Estimates, from a fitted model

Columns: ML-estimated bulk modulus [gigapascals]; ML-estimated Debye temperature [kelvin]; ML-estimated average atomic volume [Å³]; ML-estimated enthalpy of formation from the elements [eV/atom]; ML-estimated shear modulus [GPa]
BeAl2H8: 14 466 11.70 -0.03 12.3
Y3Sb8: 56 215 27.4 -0.68 27.1
TmCo3C3: 190 472 10.57 -0.23 92
Al2LuPd2: 130 243 17.40 -0.91 37.3
Ba2C: 20 132 36.2 -0.02 8.7
NaIn0.98B0.02Se2O6: 42 309 14.24 -1.41 23.5
Ce0.97La0.03O1.95: 200 453 13.39 -3.81 82
Sr(HSe)2: 20 180 22.4 -0.96 9.5